triclinic Rb4Ge3TeSe12 (P-1, No. 2)
functional: ML-DFT (r2SCAN)
r2SCAN gap without the coupling: 1.65 eV

triclinic K6Rb4Sn5Cl30 (P-1, No. 2)
functional: ML-hybrid DFT (HSE06)
predicted band gap with spin-orbit coupling: 3.83 eV

orthorhombic Y2FeSbO7 (Imma, No. 74)
functional: ML-r2SCAN+U
predicted least direct gap slope with log volume: -0.57 eV

orthorhombic Mg6NiCoO8 (Pmmm, No. 47)
functional: ML-r2SCAN+U
log moment slope with log volume: 0.06

orthorhombic Bi5Ru3 (Cmmm, No. 65)
functional: ML-DFT (r2SCAN)
resistivity times mean free path along worst axis: 32.6 ×10⁻¹⁶ Ω m²

tetragonal CeCu2Ge2 (I4/mmm, No. 139)
functional: ML-DFT (r2SCAN)
magnetic moment: 0.000 μB per atom

tetragonal Mg5ZnIn4 (P4/mmm, No. 123)
functional: ML-DFT (r2SCAN)
reflectance (dip in reflectance): 76.4 %

SrAg5(11-21) with a SrGa4(112) overlayer
functional: ML-r2SCAN+rVV10
shortest distance across: 2.59 Å